Throughout this document, values are a machine-learned model's estimates of what the named functional would produce, not calculations or measurements. Some random noise has been added.

Applied to the Ti_Si substitutional defect adjacent to Bi on the Si sublattice in silicon, ML-estimated HSE06 gives the association energy (energy released on pairing, with all species neutral) as 1.18 eV.
The ML-estimated r2SCAN number for the segregation energy (minimum dopant energy over interface sites minus its energy within the semiconductor) of Au (fcc) on Si(110) with substitutional B on the Si site at the interface (remark: an idealized interface) is about -0.4 eV.
For the vacancy-dopant cluster N2B2V in silicon (remark: all defects neutral), the overall binding energy expected from ML-estimated HSE06 is 6.28 eV.
ML-estimated HSE06 | the first-neighbour pair formed by an interstitial vanadium atom and substitutional Re on the Si site in Si | neutral-pair binding energy (positive when the pair is more stable than its separate neutral parts) | 2.4 eV
Entry for the Co_i defect at the interface of V5Si3 (relaxed from COD 1539602) on SiGe(001) (remark: an idealized interface): ML-estimated r2SCAN segregation energy per dopant atom = -2.79 eV.
The entry for one Mo atom in an interstitial position as a nearest neighbour of Ge on the Al sublattice in α-Al2O3 records the ML-estimated HSE06 pair dissociation energy (energy needed to split the neutral pair into isolated neutral defects) as 1.5 eV.
Going by ML-estimated HSE06, the defect-defect binding energy for silicon with a substitutional Be atom sitting right next to one Li atom in place of a host Si atom (remark: all defects neutral) should be 1.4 eV.
For the segregation energy per atom (most stable interface position minus a position inside the semiconductor) for substitutional Sn placed at the La5Si3 (relaxed from COD 1531377)-on-SiGe(001) interface (remark: an idealized interface), the ML-estimated r2SCAN value is -0.6 eV.
Checked the ML-estimated HSE06 capture energy (drop in energy on adding one neutral interstitial to the neutral cluster) for an extra Pt atom between lattice sites bound to a monovacancy with one Be substituted in its first shell in Ge (Fd-3m) and got about 3.8 eV.
In the case of AlF3(10-10) (rhombohedral trifluoride structure) covered first with an amount of H equivalent to 0.38 ML and then with Ta(110) (remark: not checked against measurements), the work of adhesion (energy per area to part the interface into relaxed surfaces, leaving the impurity where the energy is lower) from ML-estimated r2SCAN is 0.7 J/m2.
